ReCr₇Ta₁₂ (P2₁/c), (100) facet
functional: ML-r2SCAN
work function: 4.1 eV

Hf3NP (Cmcm), (011) surface
functional: ML-r2SCAN
work function: 3.6 eV

AlAu4 (R-3m), (0001) surface
functional: ML-RPBE
adsorption energy of H by RPBE: 0.4 eV

NbHfLaO₆ (P312)
functional: ML-r²SCANh
static dielectric constant: 29

Cu₃KTe₂ (C2/m), Mg_Cu defect
functional: ML-HSE06
remark: further charges may be stable
transition level above valence band (+1/0): 1.1 eV

W₃Sc₂Ni₆O₁₈ (R3̄m)
functional: ML-HSE06
electronic permittivity: 4.3

NiAl (110)/X1 oxyorthosilicate-type La₂SiO₅ (1̄01) stack
functional: ML-r²SCAN+rVV10
remark: this method failed a lab check
work of separation: 1.0 J/m²

Cu₂SrSe₂ (Pnma), (114) facet
functional: an ML model of the study of adsorption in HSE06 (starting from r²SCAN+rVV10's structures)
adsorption energy of S by HSE06: 0.2 eV

glassy C₄₈As₃₂O₉H₁₁ (2.655 g/cc)
functional: ML-r²SCAN+rVV10
remark: a learned potential made the glass
Young's modulus: 181 GPa

amorphous Cu46Ni28Si26 oxide
functional: ML-r²SCAN+rVV10
remark: a learned potential made the glass
formation energy: -1.9 eV/atom

Pd₂AlNb₂Ti₄C₃ (Cmm2)
functional: ML-r2SCAN
phonon-limited resistivity at 300 K: 60 μΩ cm

Zr₃Cu₄Si₂/Ge (111)
functional: ML-r2SCAN
interface energy: 0.3 J/m²

YGa6 on SiGe(001)
functional: ML-r2SCAN
interface energy: 0.3 J/m²

Cu₂Pd₆Ga (P4₂/mnm)
functional: ML-r2SCAN
plasma frequency: 4.5 eV

glassy Ge₂₁Si₉Te₄₁Se₂₉
functional: an ML model of a learned potential
density: 4.5 g/cm³

Rh₇PdSn₈Ga₉ (P3̄)
functional: ML-r2SCAN
bulk modulus: 117 GPa

amorphous SiO₂–HfO₂ dielectric stack incorporating a layer of Cs–Te–O with cation fractions of 50% Cs and 50% Te
functional: ML-r2SCAN
remark: a learned potential made the glass; this method failed a lab check; the HfO2 is largely crystalline
threshold shift: -1.50 V

Ir (111) contact to 1L HfSe₂
functional: ML-r²SCAN+rVV10 with HSE06 band edges
remark: this method failed a lab check
electron barrier: 0.4 eV

Na2WO4·H2O (Ama2)
functional: ML-r2SCAN
estimated band gap: 5.4 eV

KCuO₂ (010) with a NaH (100) overlayer
functional: ML-r²SCAN+rVV10 with HSE06 band edges
valence offset (film less substrate): 0.5 eV

two-layer AcTe₂Se
functional: ML-r²SCAN+rVV10
remark: this method failed a lab check
work of separation: 0.36 J/m²

La₂S₃ (lanthanum(III) sulfide) (Pnma), 300 K
functional: ML-r2SCAN
isotopically pure lattice thermal conductivity: 2.6 W/(m K)

Cu₂PF (C2/m)
functional: ML-r²SCAN+rVV10
formation energy: -0.7 eV/atom

Ag₃MnSc₂ (R3̄m), (011̄2) facet
functional: ML-r2SCAN
surface energy: 1.3 J/m2

Sr₃Ge₂O₇ (P2₁/m)
functional: ML-r²SCAN, quasi-harmonic to first order
mean linear thermal expansion at 300 K by r2SCAN: 11 10⁻⁶/K

amorphous Mg65Ni25La10 oxide
functional: ML-r²SCAN with HSE06's shift
remark: a learned potential made the glass; this method failed a lab check
estimated Tauc gap: 4.2 eV

AlPdFe (I4mm)
functional: ML-r2SCAN
formation energy: -0.5 eV/atom

glassy B₀.₅₆Si₀.₄₄O₁.₄₅₁N₀.₁₇₉
functional: ML-r²SCAN+rVV10
remark: a learned potential made the glass
density: 2.1 g/cm³

ZnAu₄Sc₂Y (R3̄m)
functional: ML-r2SCAN
plasma frequency: 3.9 eV

Al₂GaKCl₈ (R3̄)
functional: ML-r²SCAN+rVV10
mean electron effective mass: 0.8 m_e

AlZr₂B₆ (P6/mmm), (0001) facet
functional: ML-r²SCAN+rVV10
work function: 4.7 eV

two-layer ThNCl
functional: ML-r²SCAN+rVV10
remark: this method failed a lab check
work of separation: 0.42 J/m²